Neural-network predictions (not first-principles results).

Task: estimate the ML-DFT-r2SCAN result for Ga9Al7O24 (Pm).
Answer: CBM effective mass 0.4 m₀

Q: What does ML-r2SCAN+U give for potassium trifluorocobaltate(II) (Pm-3m)?
A: The CBM effective mass is 13 m₀.

Q: What does ML-r2SCAN+rVV10 give for CaMg4Se5 (I-4)?
A: The CBM effective mass is 0.26 m₀.

Q: What does ML-DFT-r2SCAN give for B2C4Mg (C2/c)?
A: The CBM effective mass is 0.5 m₀.

Task: estimate the ML-DFT-r2SCAN result for AgRuF5 (C2/c).
Answer: CBM effective mass 19 m₀

Q: What does ML-r2SCAN+U give for Li2V2P6O18·14H2O (P1)?
A: The CBM effective mass is 25 m₀.

Task: estimate the ML-DFT-r2SCAN result for AgOSSc (R-3m).
Answer: CBM effective mass 0.6 m₀

Task: estimate the ML-DFT-r2SCAN result for AtCdO2Tc (P2_1).
Answer: CBM effective mass 1.7 m₀

Q: What does ML-r2SCAN+rVV10 give for CsO2RbSeSi (C2/m)?
A: The CBM effective mass is 0.4 m₀.

Q: What does ML-r2SCAN+rVV10 give for Ge8H7N3 (P2_1/c)?
A: The CBM effective mass is 0.5 m₀.

Q: What does ML-r2SCAN+rVV10, without spin-orbit coupling, over all directions give for RbScS2 (R-3m)?
A: The CBM effective mass is 0.7 m₀.

Task: estimate the ML-r2SCAN+rVV10 result for Hg3Rb2Te4 (Ibam).
Answer: CBM effective mass 0.24 m₀

Task: estimate the ML-r2SCAN+rVV10 result for PtC2N2H8Cl2 (P-1).
Answer: CBM effective mass 1.9 m₀

Task: estimate the ML-DFT-r2SCAN result for Bi2Sb2Se3Te3 (C2/m).
Answer: CBM effective mass 0.16 m₀

Task: estimate the ML-DFT-r2SCAN result for rubidium aluminium molybdate (P-3m1).
Answer: CBM effective mass 6 m₀

Task: estimate the ML-r2SCAN+U+rVV10 result for Br6CrKLi (C2).
Answer: CBM effective mass 5 m₀

Task: estimate the ML-DFT-r2SCAN result for CsB5PC3BrF18 (P-1).
Answer: CBM effective mass 11 m₀

Q: What does ML-DFT-r2SCAN give for CaF2O6Y4 (P-1)?
A: The CBM effective mass is 0.8 m₀.

Task: estimate the ML-DFT-r2SCAN result for Ac2GeNaO14Si3Ta (P1).
Answer: CBM effective mass 4 m₀

Task: estimate the ML-r2SCAN+rVV10 result for BaZnMnS3 (Cmcm).
Answer: CBM effective mass 0.7 m₀

Q: What does ML-r2SCAN+rVV10 give for BiFrSnTe3 (P2_1/m)?
A: The CBM effective mass is 0.27 m₀.

Task: estimate the ML-DFT-r2SCAN result for AgH6Li2Tl (R3).
Answer: CBM effective mass 0.4 m₀

Q: What does ML-DFT-r2SCAN give for GeLi3S8Y3 (R-3m)?
A: The CBM effective mass is 0.4 m₀.

Task: estimate the ML-r2SCAN+U result for O14P3SnTiV (C2).
Answer: CBM effective mass 9 m₀

Q: What does ML-DFT-r2SCAN give for AsBiHg2O4 (Pbam)?
A: The CBM effective mass is 0.4 m₀.

Q: What does ML-r2SCAN+rVV10 give for AgBr4NaSr (P2_1/m)?
A: The CBM effective mass is 0.4 m₀.

Q: What does ML-DFT-r2SCAN give for calcium disulphide (Pnnm)?
A: The CBM effective mass is 0.8 m₀.

Q: What does ML-DFT-r2SCAN give for Be10H35Li3Na10Rb2 (Cc)?
A: The CBM effective mass is 1.1 m₀.

Task: estimate the ML-DFT-r2SCAN result for Ba5O10Zr2 (C222_1).
Answer: CBM effective mass 2.2 m₀

Q: What does ML-DFT-r2SCAN give for RbNa2VO4 (I-42m)?
A: The CBM effective mass is 3 m₀.

Task: estimate the ML-DFT-r2SCAN result for Ba2CeO4 (Pbam).
Answer: CBM effective mass 32 m₀

Q: What does ML-r2SCAN+rVV10 give for In2S4Te (P2_1/m)?
A: The CBM effective mass is 0.4 m₀.